Estimated by a model fitted to DFT

- zinc-blende SiGe (F$\bar{4}$3m), (N$_\text{Ge}$ + B$_\text{Ge}$) complex, long-range-ordered alloy: surrogate hybrid DFT (HSE06) E$_{bind}$ for neutral defects (> 0 is attractive) 0.57 eV
- AlN, (S$_\text{N}$ + Ni$_\text{Al}$) complex: estimated hybrid DFT (HSE06) (remark: shallow levels aren't counted) (2−/−) double acceptor level below the conduction band 0.06 eV
- BN (F-43m), Ca migration by the vacancy mechanism, zinc-blende, on B's site, paired with a vacancy of B, charge -4: surrogate DFT (r2SCAN) migration barrier 3.56 eV
- 4H-SiC (P6$_3$mc), (Sn$_\text{Si}$ + Sn$_\text{Si}$) complex: estimated hybrid DFT (HSE06) E$_{bind}$ for Fermi level at the valence band maximum (> 0 is attractive) -0.17 eV
- ZrHfO$_4$ (Pc), (V$_\text{Hf}$ + Ag$_\text{Hf}$) complex, long-range-ordered alloy: surrogate hybrid DFT (HSE06) E$_{bind}$ for Ag$_\text{Hf}$[3−] + V$_\text{Hf}$[2−] ⇌ (Ag$_\text{Hf}$–V$_\text{Hf}$)[5−] (> 0 is attractive) 0.01 eV
- beta-Ga$_2$O$_3$ (C2/m), (P$_\text{O}$ + Mo$_\text{Ga}$) complex: ML-estimated hybrid DFT (HSE06) (remark: shallow levels aren't counted) (3+/5+) transition level below the conduction band 2.9 eV
- TiN, vacancy-mediated ruthenium diffusion on the nitrogen sublattice: ML-predicted DFT (r2SCAN) migration barrier 4.37 eV
- AlAs, (Cr$_\text{i}$ + Zr$_\text{Al}$) complex: estimated hybrid DFT (HSE06) E$_{bind}$ for Zr$_\text{Al}$[−] + Cr$_\text{i}$[0] ⇌ (Zr$_\text{Al}$–Cr$_\text{i}$)[−] (> 0 is attractive) 0.71 eV
- Cu2O (Pn-3m), Be migration by the interstitial mechanism, cuprite, charge 0: estimated hybrid DFT (HSE06) migration barrier 0.83 eV
- MgO, (Cu$_\text{i}$ + V$_\text{Mg}$) complex: surrogate hybrid DFT (HSE06) E$_{bind}$ for V$_\text{Mg}$[2−] + Cu$_\text{i}$[+] ⇌ (V$_\text{Mg}$–Cu$_\text{i}$)[−] (> 0 is attractive) 2.42 eV
- InP, (Be$_\text{i}$ + Al$_\text{In}$) complex: estimated hybrid DFT (HSE06) E$_{bind}$ for Fermi level at the conduction band minimum (> 0 is attractive) 0.16 eV
- wurtzite GaN (P63mc), Fe on Ga's site next to Mn on Ga's site: ML-hybrid DFT (HSE06) E$_{bind}$ for Fermi level at the conduction band minimum (> 0 is attractive) -0.22 eV
- hexagonal La2O3 (P-3m1), Se on O's site next to interstitial N: ML-estimated hybrid DFT (HSE06) E$_{bind}$ for Se$_\text{O}$[2+] + N$_\text{i}$[+] ⇌ (Se$_\text{O}$–N$_\text{i}$)[3+] (> 0 is attractive) 0.74 eV
- bixbyite In2O3 (Ia-3), Hf on In's site next to interstitial Co: estimated hybrid DFT (HSE06) E$_{bind}$ for neutral defects (> 0 is attractive) -0.43 eV
- rutile GeO$_2$ (P4$_2$/mnm), (H$_\text{i}$ + Zr$_\text{Ge}$) complex: ML-hybrid DFT (HSE06) E$_{bind}$ for Zr$_\text{Ge}$[0] + H$_\text{i}$[+] ⇌ (Zr$_\text{Ge}$–H$_\text{i}$)[+] (> 0 is attractive) 0.14 eV
- ZnO, (Zn$_\text{O}$ + Cl$_\text{O}$) complex: ML-predicted hybrid DFT (HSE06) E$_{bind}$ for neutral defects (> 0 is attractive) 0.27 eV
- alpha-Al$_2$O$_3$, (C$_\text{Al}$ + Be$_\text{Al}$) complex: ML-predicted hybrid DFT (HSE06) E$_{bind}$ for Be$_\text{Al}$[−] + C$_\text{Al}$[3−] ⇌ (Be$_\text{Al}$–C$_\text{Al}$)[4−] (> 0 is attractive) -0.68 eV
- diamond cubic Si (Fd-3m), Ge on Si's site next to Pt on Si's site: ML-predicted hybrid DFT (HSE06) (remark: shallow levels aren't counted) (0/+) donor level above the valence band 0.34 eV
- Y3Al5O12 (Ia-3d), W migration by the interstitial mechanism, garnet, charge +2: surrogate DFT (r2SCAN) migration barrier 1.33 eV
- Si$_2$N$_2$O (Cmc2$_1$), (Li$_\text{i}$ + In$_\text{Si}$) complex: ML-hybrid DFT (HSE06) E$_{bind}$ for In$_\text{Si}$[−] + Li$_\text{i}$[+] ⇌ (In$_\text{Si}$–Li$_\text{i}$)[0] (> 0 is attractive) 1.1 eV
- Ge, Ru$_\text{i}$ migration, q = +4: estimated hybrid DFT (HSE06) migration barrier 1.36 eV
- rutile SnO$_2$, (Cu$_\text{i}$ + V$_\text{O}$) complex: estimated hybrid DFT (HSE06) E$_{bind}$ for V$_\text{O}$[2+] + Cu$_\text{i}$[2+] ⇌ (V$_\text{O}$–Cu$_\text{i}$)[4+] (> 0 is attractive) -1.2 eV
- ZrSiO$_4$ (I4$_1$/amd), (Be$_\text{i}$ + La$_\text{Si}$) complex: ML-estimated hybrid DFT (HSE06) (remark: shallow levels aren't counted) (+/2+) double donor level below the conduction band 5.75 eV
- HfO2 (Pca21), I on O's site next to Si on Hf's site: estimated hybrid DFT (HSE06) E$_{bind}$ for I$_\text{O}$[5+] + Si$_\text{Hf}$[+] ⇌ (I$_\text{O}$–Si$_\text{Hf}$)[6+] (> 0 is attractive) 1.63 eV